Machine-learning estimates, not calculations

orthorhombic Sr$_{2}$SnS$_{4}$(010) with a cubic Ac(110) overlayer
functional: ML-estimated r2SCAN+rVV10
remark: this method failed a lab check: work of separation
work of separation W$_{sep}$: 2.2 J m⁻²

triclinic Fe$_{3}$Al$_{2}$Si$_{3}$(001) with a rhombohedral BaSiF$_{6}$(11-20) overlayer
functional: ML-estimated r2SCAN+rVV10
work of separation W$_{sep}$: 0.7 J m⁻²

cubic SrTiO$_{3}$(100) with a TiSi$_{2}$(010) [Cmcm] overlayer
functional: ML-estimated r2SCAN+rVV10
remark: this method failed a lab check: work of separation
work of separation W$_{sep}$: 2 J m⁻²

F-43m CdTe(111)A on Fm-3m Be2C(111)
functional: ML-estimated r2SCAN+rVV10
work of separation W$_{sep}$: 0.4 J m⁻²

orthorhombic YGe(010) with a cubic HoTe(100) overlayer
functional: ML-estimated r2SCAN+rVV10
work of separation W$_{sep}$: 1.2 J m⁻²

cubic TaIr$_{3}$(100) with a tetragonal InBi(001) overlayer
functional: ML-estimated r2SCAN+rVV10
work of separation W$_{sep}$: 2.9 J m⁻²

orthorhombic V$_{2}$B$_{3}$(111) with a cubic Ag(110) overlayer
functional: ML-estimated r2SCAN+rVV10
work of separation W$_{sep}$: 2.3 J m⁻²

V(110) in contact with B-terminated HfB$_{2}$(0001)
functional: ML-estimated r2SCAN+rVV10
remark: this method has passed no lab check, and failed one on pairs that react
work of separation W$_{sep}$: 6.7 J m⁻²

P42/mnm MgF2(110) on C2/c SnNb2O6(100)
functional: ML-estimated r2SCAN+rVV10
work of separation W$_{sep}$: 0.2 J m⁻²

C2/m CuAl(11-2) on P42/mnm RuO2(100)
functional: ML-estimated r2SCAN+rVV10
work of separation W$_{sep}$: 3 J m⁻²

rhombohedral Sb$_{2}$Te$_{2}$Se(0001) with a hexagonal ZrNi$_{3}$(10-10) overlayer
functional: ML-estimated r2SCAN+rVV10
remark: this method failed a lab check: work of separation
work of separation W$_{sep}$: 1.9 J m⁻²

tetragonal ZnSnP$_{2}$(110) with a cubic PaAs(100) overlayer
functional: ML-estimated r2SCAN+rVV10
remark: this method failed a lab check: work of separation
work of separation W$_{sep}$: 1.4 J m⁻²

hexagonal Zr(10-11) with a tetragonal WSi$_{2}$(110) overlayer
functional: ML-estimated r2SCAN+rVV10
work of separation W$_{sep}$: 4.1 J m⁻²

rhombohedral CdCl$_{2}$(0001) with a cubic YH$_{2}$(111) overlayer
functional: ML-estimated r2SCAN+rVV10
remark: this method failed a lab check: work of separation
work of separation W$_{sep}$: 0.6 J m⁻²

Pnma Cr3C2(100) on P-4m2 AlInP2(001) [zincblende (100)]
functional: ML-estimated r2SCAN+rVV10
remark: this method failed a lab check: work of separation
work of separation W$_{sep}$: 2.8 J m⁻²

rhombohedral PtTe(0001) with a hexagonal Hf$_{5}$Si$_{3}$(0001) overlayer
functional: ML-estimated r2SCAN+rVV10
work of separation W$_{sep}$: 2.2 J m⁻²

hexagonal CdS(11-20) with a rhombohedral As(0001) overlayer
functional: ML-estimated r2SCAN+rVV10
remark: this method failed a lab check: work of separation
work of separation W$_{sep}$: 0.3 J m⁻²

Fd-3m LuIr2(111) on F-43m InSb(110)
functional: ML-estimated r2SCAN+rVV10
remark: this method failed a lab check: work of separation
work of separation W$_{sep}$: 2.1 J m⁻²

cubic Cu$_{2}$O(111) with a rhombohedral Pt$_{3}$Te$_{4}$(0001) overlayer
functional: ML-estimated r2SCAN+rVV10
remark: this method failed a lab check: work of separation
work of separation W$_{sep}$: 0.9 J m⁻²

tetragonal Th$_{2}$N$_{2}$Te(102) with a hexagonal Sr(0001) overlayer
functional: ML-estimated r2SCAN+rVV10
remark: this method failed a lab check: work of separation
work of separation W$_{sep}$: 0.8 J m⁻²

orthorhombic Fe$_{3}$Al$_{2}$Si$_{4}$(001) with a tetragonal WSi$_{2}$(001) overlayer
functional: ML-estimated r2SCAN+rVV10
work of separation W$_{sep}$: 3.9 J m⁻²

P21/m MoTe2(001) on P-3m1 BaMg2Bi2(10-11)
functional: ML-estimated r2SCAN+rVV10
remark: this method failed a lab check: work of separation
work of separation W$_{sep}$: 0.4 J m⁻²

cubic InAs(110) with a tetragonal Hf$_{3}$Te$_{2}$(001) overlayer
functional: ML-estimated r2SCAN+rVV10
remark: this method failed a lab check: work of separation
work of separation W$_{sep}$: 0.3 J m⁻²

Pm-3m LaPd3(100) on Cmcm ZrSi(010)
functional: ML-estimated r2SCAN+rVV10
work of separation W$_{sep}$: 3.7 J m⁻²